Machine-learning estimates for possibly hypothetical materials (not simulated directly):

With ML-r²SCAN+rVV10, we obtain for CdBr(0001) surface (space group No. 166) a VBM depth below vacuum of 6.42 eV.
With ML-r2SCAN meta-GGA, we obtain for a dilute Pt solute in Ni (space group Fm-3m) a solution energy relative to the elemental solute of -0.13 eV.
Calculations on Ca6C3Cl2 (space group No. 14) with ML-r2SCAN meta-GGA yield an isotopically pure average lattice thermal conductivity at 300 K (r2SCAN, BTE) of 1.66 W/(m·K).
With ML-r2SCAN meta-GGA, we obtain for Cs2Na3InO4 (space group No. 14) a high-frequency dielectric constant ε∞ (r2SCAN) of 3.23.